Machine-learned estimates follow: all values approximate what the named method would give, and none is a calculation or measurement. Some random noise has been added.

The predicted separation energy per unit area (after relaxation, impurity kept on the side that minimizes the energy) for the CuZn(110)/A-type sesquioxide-type La2O3(0001) interface after the addition of a sheet density of 9.6e14 O atoms per cm² (remark: this method failed a lab check: a work of adhesion's change between two substrates), using ML-predicted r2SCAN+rVV10, is 1.1 J/m2.
The ML-predicted r2SCAN+rVV10 functional places the interfacial work of separation (both surfaces relaxed, impurity retained by the one that binds it more strongly) for a layer of Mo(110) on a substrate of CaO(110) (rock salt structure) with 6.2e14 Cr atoms per square centimetre sandwiched between them (remark: this method failed a lab check: a work of adhesion's change between two substrates) at about 3.0 J/m2.
ML-predicted r2SCAN+rVV10 puts the impurity-modified work of separation for the Pb(001)/LaB6(111) (calcium hexaboride structure) interface after the addition of a sheet density of 7.4e14 Cl atoms per cm² (remark: this method has passed no lab check, and failed one on pairs that react) at about 0.7 J/m2.
The value we adopt for the ML-predicted r2SCAN+rVV10 work of separation after relaxation of the interface between Cu(111) and SnO2(101) (rutile structure) containing B at a dose of 4.9e14 cm^-2 (remark: this method failed a lab check: a work of adhesion's change between two substrates) is 0.59 J/m².
Next is Pd(111) deposited over a sheet density of 2.6e14 S atoms per cm² on polar orthorhombic hafnia-type HfO2(210) (remark: this method failed a lab check: a work of adhesion's change between two substrates), where ML-predicted r2SCAN+rVV10 puts the relaxed work of separation (cost per unit area of detaching the film, with the impurity on the more favourable face) at 1.01 J/m2.
